Learned estimates of DFT results for possibly hypothetical materials (not calculations)

BeKScSe₃ (Pna2₁) by ML-HSE06 with spin-orbit coupling where it matters, averaged at 300 K, over all directions => direction-averaged hole mass from HSE06 0.6 m_0
C(110) [Fd3̄m] on top of GaAs(111)B [F4̄3m] by ML-r2SCAN+rVV10 with HSE06 band edges => valence band lineup (C measured from GaAs) -0.7 eV
B₁₁Br₂CuGa₂H₈O (P1̄) by ML-r2SCAN+rVV10 => average electron effective mass 2.0 m_0
C26H24Cl6In2P2 (P-1) by ML-r2SCAN+rVV10 => estimated E_gap 3.5 eV
K2TiTe3O12 (R-3m) by ML-r²SCAN => hole eff. mass 2.8 m_0
BiNbO₃ (F4̄3m) by ML-r2SCAN+rVV10 => estimated E_gap 0.0 eV
CoAl–AlGaN₂(0001) interface by ML-r2SCAN with HSE06 band edges (remark: this method failed a lab check) => electron Schottky barrier 1.7 eV
Si0.84375Ge0.15625/Si0.875Ge0.125 on Ge(001) by ML-HSE06 with spin–orbit coupling (remark: this method failed a lab check) => valence band lineup (Si₀.₈₄₃₇₅Ge₀.₁₅₆₂₅ measured from Si₀.₈₇₅Ge₀.₁₂₅) 0.0 eV